Neural-network predictions for possibly hypothetical materials (not first-principles results).

Q: What does ML-HSE06 with spin–orbit coupling give for a Zn0.0625Mg0.9375S0.875Se0.125/GaAs0.75Sb0.25 heterostructure on a (001) Al0.1875Ga0.8125As substrate (remark: this method failed a lab check)?
A: The valence band offset (Zn0.0625Mg0.9375S0.875Se0.125 relative to GaAs0.75Sb0.25) is -2.49 eV.

Task: estimate the ML-r2SCAN+rVV10 with HSE06 band edges result for Nb on Hf's site in Cu2HfO3 (P21/m) (in the growth that favours it most) (remark: further charges may be stable).
Answer: E_form (E_F at midgap) 1.73 eV

Task: estimate the ML-r2SCAN+rVV10 result for the neutral copper vacancy (V_Cu) in Mn5Pt2Cu3Mg3Sn2 (No. 186) (under copper-rich conditions).
Answer: formation energy 0.57 eV

Q: What does ML-r2SCAN+rVV10 give for SnS monolayer on a Fe (110) electrode?
A: The work of separation without relaxation is 3.09 J/m².

Task: estimate the ML-RPBE result for the (10-14) facet of BaSr2LaAl5Pt (No. 160).
Answer: ΔE_N (RPBE) -1.30 eV

Task: estimate the ML-r2SCAN+rVV10 result for cubic PrN (100) on top of B3 BeTe (110) (remark: this method failed a lab check).
Answer: work of separation 0.37 J/m²

Q: What does ML-r2SCAN+U and HSE06 give for GaCrTeO6 (P-31c)?
A: The optical dielectric constant is 4.21.

Q: What does ML-r2SCAN+rVV10 give for a single scandium impurity atom in C (No. 194)?
A: The heat of solution ΔH_sol from the pure element is 5.05 eV.

Q: What does ML-r2SCAN+U give for MnCr2V3(PO4)6 (No. 1)?
A: The estimated VBM–CBM gap is 0.35 eV.

Task: estimate the ML-r2SCAN result for Sn3Sr on amorphous Al2O3 (remark: a learned potential made the glass; this method failed a lab check).
Answer: Φ_m,eff 3.48 eV

Q: What does ML-r2SCAN give for the (100) facet of Mn2GaPtAlSi (No. 11)?
A: The E_vac − E_F is 4.36 eV.

Q: What does an ML model of a dielectric-dependent hybrid with spin–orbit coupling give for a NaNb0.75Sb0.25O3/K0.5Ag0.5TaO3 heterostructure on a (001) SrTiO3 substrate (remark: this method failed a lab check)?
A: The conduction band offset (K0.5Ag0.5TaO3 relative to NaNb0.75Sb0.25O3) is 0.28 eV.

Q: What does ML-r2SCAN+rVV10 with HSE06 band edges give for interstitial Mo in GeMoSe4 (Cmm2) (remark: further charges may be stable)?
A: The acceptor ionization energy (-1/0) is 1.00 eV.

Task: estimate the ML-r2SCAN result for Ga3Tl4 (C2/m).
Answer: orientation-averaged linear expansion coefficient α(300 K) 25.2 10⁻⁶/K

Q: What does ML-r2SCAN+rVV10 give for Cs5InTe4 (No. 23)?
A: The estimated VBM–CBM gap is 2.11 eV.

Task: estimate the ML-r2SCAN+rVV10 result for Ir(111) on YF3(111) (β-YF3 structure) (remark: this method failed a lab check).
Answer: work of separation 0.63 J/m²